Estimates for ideal, clean interfaces

cubic FeRh(111)/hexagonal Ru(0001) interface | surrogate r²SCAN+rVV10 | work of separation W_sep 4.23 J/m2
Al(111) on B-ended ReB2(0001) (rhenium diboride structure) | surrogate r²SCAN+rVV10 (remark: this method has passed no lab check, and failed one on pairs that react) | work of separation W_sep 1.96 J/m2
cubic MgAg(111)/Heusler Co2MnGe(110) interface | surrogate r²SCAN+rVV10 | work of separation W_sep 2.41 J/m2
hexagonal BaAg5(0001)/cubic Ni3Ge(111) interface | surrogate r²SCAN+rVV10 | work of separation W_sep 2.37 J/m2
hexagonal InN(0001)A/triclinic HfZrO4(001) [baddeleyite (001)] interface | surrogate r²SCAN+rVV10 | work of separation W_sep 2.14 J/m2
hexagonal CuS(0001)/hexagonal MoS2(0001) interface | surrogate r²SCAN+rVV10 (remark: this method failed a lab check: work of separation) | work of separation W_sep 0.72 J/m2
fcc Pt(100)/orthorhombic Sr2PdO3(001) interface | surrogate r²SCAN+rVV10 (remark: this method failed a lab check: work of separation) | work of separation W_sep 1.24 J/m2
hexagonal Hf3Al3C5(0001)/cubic LaPt2(111) interface | surrogate r²SCAN+rVV10 | work of separation W_sep 3.57 J/m2